At the ML-DFT-r2SCAN level, the (10-10) surface of Cs4V2O7 (space group P-3m1) (from the bulk band edges) shows a VBM depth below vacuum of 4.60 eV.
At the ML-DFT-r2SCAN level, an AlCa3Li4PN6(112) slab (space group P2/m, no. 10) (from the bulk band edges) shows a VBM depth below vacuum of 3.00 eV.